Er3Si5/ZnO (10-10) Schottky contact
functional: ML-r2SCAN with HSE06 band edges
remark: this method failed a lab check; 4f levels left out
electron Schottky barrier: -0.4 eV

IrBaGe [P4/nmm]
functional: ML-r²SCAN
E_form: -0.7 eV/atom

Pnma PtGe(011) on R-3m Bi2Te3(0001)
functional: ML-r2SCAN+rVV10 with HSE06 band edges
remark: this method failed a lab check
electron Schottky barrier: -0.7 eV

Ga3Ag8Nd3 [Immm]
functional: ML-r²SCAN
Drude plasma frequency: 3.5 eV

BiCo4O8 [C2/m], (100) surface
functional: ML-r2SCAN+U+rVV10
ionization potential (IP): 4.9 eV

Co3Mn [Pm-3m]
functional: ML-r²SCAN
mean linear CTE at 300 K: 12 ppm/K

Ba2B2O5 [Immm]
functional: ML-r2SCANh
static k value: 9

GdLiNa2Br6 [R3]
functional: ML-HSE06
predicted bandgap energy: 5.2 eV